Surrogate-model predictions

Crystal; Symmetry; Case; Theory; Remark; Result
periclase (MgO); -; substitutional Ga on the Mg site adjacent to Mn at a site normally held by Mg; ML-estimated HSE06; -; energy gain upon Ga_Mg(-1) + Mn_Mg(0) → Ga_Mg–Mn_Mg(-1) 0.43 eV
hexagonal La2O3; -; complex of Al on the La site and Sc substituting for La; estimated HSE06; -; binding energy of the complex formed via Al_La(0) + Sc_La(0) → Al_La–Sc_La(0) 0.2 eV
cubic ZnS; -; nearest-neighbor pair of scandium at a zinc site and carbon replacing a zinc atom; estimated HSE06; shallow levels aren't counted; transition level above valence band (+3/+1) 1.13 eV
Ge; -; interstitial Hf atom, q = 0, diamond-cubic; surrogate r2SCAN; -; activation energy for migration 1.75 eV
theta-Al2O3; -; single Mo atom replacing Al with the Hf_Al substitutional defect as its nearest neighbour; estimated HSE06; shallow levels aren't counted; -1/-2 charge-state transition energy above the VBM 6.18 eV
α-quartz SiO2; -; Zn on Si's site next to interstitial Na; estimated HSE06; -; energy lowering upon pairing, Zn_Si(-2) + Na_i(+1) → Zn_Si–Na_i(-1) 2.64 eV
4H-SiC; -; Cu at a Si site paired with Fe at a Si site; estimated HSE06; shallow levels aren't counted; position of the -2/-3 level above the VBM 2.14 eV
Au; Fm-3m; vacancy-assisted Pd on Au sites (with V_Au), fcc; estimated r2SCAN; -; kinetic barrier to long-range diffusion 0.92 eV